## double perovskite Ba$_{2}$DyNbO$_{6}$, neutral Dy-site vacancy (V$_\text{Dy}$), Dy-rich
ML-r2SCAN meta-GGA results
formation energy: 13.17 eV